Surrogate-model predictions

| Formula | Case | Theory | Result |
|---|---|---|---|
| 4H-SiC | vacancy-mediated chlorine diffusion on the silicon sublattice, neutral | estimated hybrid DFT (HSE06) | migration barrier 5.19 eV |
| ferroelectric orthorhombic HfO2 | pair made of a carbon dopant on an oxygen site and a lithium interstitial | ML-predicted hybrid DFT (HSE06) | E_b (energy released on pairing) for E_F at the CBM 0.2 eV |
| corundum Al2O3 | vacancy-mediated nickel diffusion on the aluminum sublattice, -4 charge state | ML-estimated DFT (r2SCAN) | migration barrier 2.33 eV |